Sr2Pd4Cu3Sb [P-4m2] by ML-r²SCAN+rVV10 => α_s (opaque sample) 40.9 %